Formula & Symmetry & Theory & Mean electron effective mass [m_e] \\
\hline
BaYScTe$_4$ & P$\bar{4}$ & ML-r2SCAN+rVV10 & 0.68 \\
Bi$_3$ScO$_6$ & Fmm2 & ML-HSE06 with spin-orbit coupling where it matters, over all directions & 0.50 \\
NaAtCl$_2$ & R$\bar{3}$m & ML-r2SCAN+rVV10 & 0.64 \\
La$_4$Cu$_6$MnS$_{10}$ & P$\bar{1}$ & ML-r2SCAN & 3.1 \\
BeHgBr$_4$ & R$\bar{3}$m & ML-r2SCAN+rVV10 & 0.48 \\
bismuth pentafluoride (BiF$_5$) & C2/c & ML-r2SCAN+rVV10 & 0.90 \\
W7Se10S12 & P1 & ML-r2SCAN+rVV10 & 1.10 \\
Fr₂IrCl₆ & Fm3̄m, cubic & ML-r2SCAN+rVV10 & 7.6 \\
Rb2TlCa2F7 & I4/mmm & ML-r2SCAN & 0.86 \\
Rb$_2$SnSb$_2$Se$_6$ & P$\bar{3}$ & ML-r2SCAN+rVV10 & 0.39 \\
BaCrF4 & C2/m & ML-r2SCAN+U & 1.20 \\
Ba$_8$Pt$_7$HfTe$_8$O$_{48}$ & P312 & ML-r2SCAN & 3.1 \\
Li2SrSnBr6 & C2/c & ML-r2SCAN+rVV10 & 1.17 \\
Ac$_3$PO$_7$ & Cmcm & ML-r2SCAN+rVV10 & 0.58 \\
barium zirconium sulfide (BaZrS$_3$) & Cc & ML-r2SCAN+rVV10 & 0.41 \\
Zn2Fe6NiCl18 & P3m1 & ML-r2SCAN+U+rVV10 & 17.2 \\